Estimated by a model fitted to DFT

crystal  theory  remark  result
Cr5B3 (101) on LaCuOS (001)  ML-r2SCAN+rVV10  this method failed a lab check: work of separation  separation work 2.81 J m-2
Pd (111) coating on TaN-terminated TaN (0001) (ε-TaN type)  ML-r2SCAN+rVV10  this method has passed no lab check, and failed one on pairs that react  ideal work of separation (W_sep) 2.49 J m-2
YNiBi (110) on CdO (100)  ML-r2SCAN+rVV10  -  separation work 1.68 J m-2
MnGa (001) on PtSi (011)  ML-r2SCAN+rVV10  -  separation work 3.1 J m-2
HfSi (110) on Hf5Si3 (10-10)  ML-r2SCAN+rVV10  -  separation work 4.14 J m-2
Pt (111) on CaZn2As2 (0001)  ML-r2SCAN+rVV10  this method failed a lab check: work of separation  separation work 2.21 J m-2
Cu3Au (111) coating on zircon-type ZrSiO4 (100)  ML-r2SCAN+rVV10  this method failed a lab check: a work of adhesion's change between two substrates  ideal work of separation (W_sep) 0.81 J m-2
YGa2 (0001) on K2SO4 (001)  ML-r2SCAN+rVV10  this method failed a lab check: work of separation  separation work 0.65 J m-2
Fm-3m Na2S(110) on I-42d CuGaSe2(110)  ML-r2SCAN+rVV10  -  separation work 0.64 J m-2
Cc Cu2SiS3(010) on R-3m RbLaO2(10-14)  ML-r2SCAN+rVV10  -  separation work 0.97 J m-2
HoTe (100) on Zr5Al3C (10-10)  ML-r2SCAN+rVV10  -  separation work 1.57 J m-2
Pb2OClF (010) on Ba2ZnO3 (001)  ML-r2SCAN+rVV10  -  separation work 0.66 J m-2
PbF2 (110) on CoO (100)  ML-r2SCAN+rVV10  -  separation work 0.84 J m-2
NbAs (101) on LaTe (100)  ML-r2SCAN+rVV10  -  separation work 1.96 J m-2
I4/mmm HfH2(101) on I4/mmm Y2BiO2(101)  ML-r2SCAN+rVV10  -  separation work 1.27 J m-2
Ba (110) coating on B-terminated aluminium diboride-type MgB2 (0001)  ML-r2SCAN+rVV10  this method has passed no lab check, and failed one on pairs that react  ideal work of separation (W_sep) 2.95 J m-2